Crystal & Method & Remark & Estimated Tauc gap [eV] \\
\hline
a-Sb$_{0.21}$Se$_{0.59}$S$_{0.2}$ & ML-r2SCAN with HSE06's shift & a learned potential made the glass; this method failed a lab check & 1.32 \\
amorphous Ti92B8 oxide & ML-r2SCAN with HSE06's shift & a learned potential made the glass; this method failed a lab check & 4.00 \\
amorphous Si55Ni45 oxide & ML-r2SCAN with HSE06's shift & a learned potential made the glass; this method failed a lab check & 4.96 \\
amorphous W40Ge23Te37 & ML-r2SCAN with HSE06's shift & a learned potential made the glass; this method failed a lab check & 1.55 \\
amorphous aluminum yttrium boron silicon oxynitride (Y/(Al+Y+B+Si) = 0.17, B/(Al+Y+B+Si) = 0.14, Si/(Al+Y+B+Si) = 0.13, N/(N+O) = 0.32) & ML-r2SCAN with HSE06's shift & a learned potential made the glass; this method failed a lab check & 4.82 \\
a-Nb$_{0.92}$Ti$_{0.08}$O$_{2.46}$ & ML-r2SCAN with HSE06's shift & a learned potential made the glass; this method failed a lab check & 4.13 \\
a-Ag$_{0.24}$Zn$_{0.09}$Si$_{0.45}$Se$_{0.22}$ & ML-r2SCAN with HSE06's shift & a learned potential made the glass; this method failed a lab check & 0.90 \\
a-Si$_{0.8}$La$_{0.2}$O$_{1.9}$ & ML-r2SCAN with HSE06's shift & a learned potential made the glass; this method failed a lab check & 6.58 \\
a-Ta$_{0.84}$In$_{0.16}$O$_{2.34}$ & ML-r2SCAN with HSE06's shift & a learned potential made the glass; this method failed a lab check & 4.61 \\
a-As$_{0.15}$Sb$_{0.28}$Se$_{0.57}$ & ML-r2SCAN with HSE06's shift & a learned potential made the glass; this method failed a lab check & 1.35 \\
amorphous Si40Nb31Ba16Al13 oxide & ML-r2SCAN with HSE06's shift & a learned potential made the glass; this method failed a lab check & 4.68 \\
Te29.1Sc5.1O65.8 glass & ML-r2SCAN with HSE06's shift & a learned potential made the glass; this method failed a lab check & 3.62 \\
a-Si$_{0.44}$Zr$_{0.28}$La$_{0.28}$O$_{1.86}$ & ML-r2SCAN with HSE06's shift & a learned potential made the glass; this method failed a lab check & 5.73 \\
amorphous Si65P30Cu5 oxide & ML-r2SCAN with HSE06's shift & a learned potential made the glass; this method failed a lab check & 5.76 \\
amorphous Hf77Al23 oxynitride with 15% N & ML-r2SCAN with HSE06's shift & a learned potential made the glass; this method failed a lab check & 4.26 \\
a-B$_{0.56}$P$_{0.44}$O$_{1.94}$ & ML-r2SCAN with HSE06's shift & a learned potential made the glass; this method failed a lab check & 7.63 \\
a-In$_{0.61}$As$_{0.15}$Te$_{0.06}$S$_{0.18}$ & ML-r2SCAN with HSE06's shift & a learned potential made the glass; this method failed a lab check & 0.38 \\
amorphous Hf64Zr36 oxynitride with 50% N & ML-r2SCAN with HSE06's shift & a learned potential made the glass; this method failed a lab check & 3.09 \\
a-In$_{0.07}$Ge$_{0.11}$Te$_{0.08}$S$_{0.74}$ & ML-r2SCAN with HSE06's shift & a learned potential made the glass; this method failed a lab check & 1.70 \\
amorphous Al47Sc30Ti15Mg8 oxide & ML-r2SCAN with HSE06's shift & a learned potential made the glass; this method failed a lab check & 4.54 \\
a-As$_{0.5}$Te$_{0.37}$Se$_{0.13}$ & ML-r2SCAN with HSE06's shift & a learned potential made the glass; this method failed a lab check & 0.81 \\
a-Ge$_{0.24}$Sb$_{0.09}$Te$_{0.1}$Se$_{0.57}$ & ML-r2SCAN with HSE06's shift & a learned potential made the glass; this method failed a lab check & 1.41 \\
a-Si$_{0.55}$B$_{0.27}$Zn$_{0.18}$O$_{1.685}$ & ML-r2SCAN with HSE06's shift & a learned potential made the glass; this method failed a lab check & 5.52 \\
amorphous Cu81Se14Hf5 oxide & ML-r2SCAN with HSE06's shift & a learned potential made the glass; this method failed a lab check & 3.48 \\